Output of a DFT surrogate for known or invented materials (not simulated directly):

* Cs$_{2}$PbPoSe (P2$_{1}$/m, #11): ML-r2SCAN+rVV10 predicted bandgap 0.97 eV
* Rb$_{2}$CoF$_{6}$ (Fm$\bar{3}$m, #225): ML-r2SCAN+U and HSE06 ε$_{s}$ 4.42
* (010)-oriented ZrNi$_{2}$In$_{3}$ surface (Cmmm, #65): ML-RPBE H adsorption energy (RPBE) -0.14 eV
* Rb2KNaBr4 (P2/m): ML-r2SCAN+rVV10 average electron effective mass 0.38 m_e
* Si$_{7}$Ge$_{3}$Te$_{25}$Rh$_{28}$ (Cmmm, #65): ML-HSE06 predicted bandgap 0.00 eV
* amorphous Si37Y36Hf27 oxynitride with 30% N: ML-r2SCAN (remark: a learned potential made the glass) static dielectric constant 15.2
* Sn$_{0.5}$Zn$_{0.31}$In$_{0.1}$Ba$_{0.09}$O$_{1.55}$ glass: ML-r2SCAN with HSE06's shift (remark: a learned potential made the glass; this method failed a lab check) predicted Tauc bandgap E$_{g}$ 2.33 eV
* Sn$_{0.43}$Al$_{0.38}$Zn$_{0.19}$O$_{1.62}$ glass: ML-r2SCAN+rVV10 (remark: a learned potential made the glass) Young's modulus (Y) 136 GPa
* sodium chloride (110)/bcc tungsten(110) interface, coincidence cell 3: ML-r2SCAN+rVV10 (remark: this method failed a lab check) work of separation per unit area 0.83 J m⁻²
* Na$_{4}$TeO$_{5}$ (P$\bar{1}$, #2): ML-r2SCAN (remark: without LO-TO splitting) ω$_{max}$(Γ) 679 cm^-1
* C$_{10}$H$_{24}$CdCl$_{2}$N$_{4}$S$_{2}$ (P$\bar{1}$, #2): ML-r2SCAN+rVV10 effective mass of holes 9.8 m_e
* lead(100) contact to monolayer molybdenum diselenide: ML-r2SCAN+rVV10 with HSE06 band edges (remark: this method failed a lab check) n-type Schottky barrier height 0.52 eV